The following values are all machine-learning estimates of the named functional's results, rather than calculations or measurements. Some random noise has been added.

For Ti on the Zr site paired with the B interstitial (Ti_{Zr}–B_{i}) in monoclinic zirconia (P2_1/c), we find the ML-estimated HSE06 pair binding energy for neutral pair from neutral constituents (positive if bound) to be 1.9 eV.
With exchange and correlation described by ML-estimated r2SCAN+rVV10, the work of separation for an overlayer of Ta(110) on YOF(0001) with carbon at a dose of 6.4e14 cm^-2 at the buried interface (remark: this method failed a lab check: a work of adhesion's change between two substrates) is about 0.51 J/m².
System: one sodium atom in an interstitial position sitting between the TaSi2 film and the Ge(110) surface (remark: an idealized interface); functional: ML-estimated r2SCAN; interfacial dopant segregation energy: -2.1 eV.
In ML-estimated HSE06, the binding energy of the complex (neutral pair from neutral constituents, positive if bound) associated with a Si substitutional on As paired with a Br substitutional on As in zinc-blende BAs is about 2.1 eV.
This section concerns Cl on O's site next to interstitial Au in rutile SnO2 (P42/mnm), whose complex binding energy for neutral pair from neutral constituents (> 0 is attractive) in ML-estimated HSE06 is 1.1 eV.
For a system consisting of Ir(111) in contact with KCl(001) across an interface containing oxygen at 12.3 atoms per nm² (remark: this method failed a lab check: a work of adhesion's change between two substrates), the ML-estimated r2SCAN+rVV10 work of adhesion (energy per area to part the interface into relaxed surfaces, leaving the impurity where the energy is lower) is 0.2 J/m².
For phosphorus on the Si sublattice at the Si(111) face beneath a layer of Li (bcc) (remark: an idealized interface), ML-estimated r2SCAN gives the interface segregation energy (referenced to the dopant inside the semiconductor, negative if the best interface site attracts it) as -0.7 eV.
Note on the Nb$_{Si}$–Ge$_{Si}$ center in silicon (Si): pair binding energy (neutral pair from neutral constituents, energy cost of separating the pair) with ML-estimated HSE06 is 0.3 eV.
Density functional theory with ML-estimated r2SCAN+rVV10 puts the work of adhesion (energy per area to part the interface into relaxed surfaces, leaving the impurity where the energy is lower) for a layer of Ag(111) on a substrate of La2SiO5(-101) with 11.7 atoms/nm² of oxygen sandwiched between them (remark: this method failed a lab check: a work of adhesion's change between two substrates) at about 0.91 J/m².
For the solute segregation energy (energy with the dopant at its preferred interface site less that with it in the semiconductor) of substitutional boron on the Si site at an interface site in the CaGe/Si(001) stack (remark: an idealized interface), ML-estimated r2SCAN yields -0.6 eV.
